Output of a DFT surrogate for real and hypothetical materials

ML-r2SCAN+rVV10 run on tetragonal CoPt(001) on orthorhombic Cr3C2(001) (remark: this method failed a lab check) finished: W_sep = 5.2 J/m2
ML-r2SCAN+rVV10 run on Fm-3m BaF2(110) on Cccm SrGa2Te4(110), fit 2 (remark: this method failed a lab check) finished: W_sep = 0.4 J/m2
ML-r2SCAN+rVV10 run on orthorhombic NiGe(101) on cubic SrTiO3(100) (remark: this method failed a lab check) finished: W_sep = 1.3 J/m2
ML-r2SCAN+rVV10 run on orthorhombic TiSi(210) on fcc Cu(111), lattice match 4 (remark: this method failed a lab check) finished: W_sep = 3.0 J/m2